# Approximate values from a learned model (not simulated directly)

Calculations on the (130) surface of monoclinic tin vanadium telluride (SnVTe4) (C2/m) with ML-r2SCAN+rVV10 yield a workfunction of 5.05 eV.